Mg3Al2In3GaS12 [Cc] by ML-r2SCAN+rVV10 (remark: without LO-TO splitting) → top optical phonon 480 cm-1
amorphous HfO2/crystalline MoFe interface, interfacial oxygen 7 nm⁻² by ML-r2SCAN (remark: a learned potential made the glass) → unrelaxed work of separation 2.56 J/m²
rhombohedral Ba3As2O8(01-12) contacted by tetragonal Ti5Si4(001) by ML-r2SCAN+rVV10 with HSE06 band edges (remark: this method failed a lab check) → electron barrier 1.52 eV
tetragonal SnO2(110)/cubic TaN(100) by ML-r2SCAN+rVV10 (remark: this method failed a lab check) → work of separation 2.64 J/m²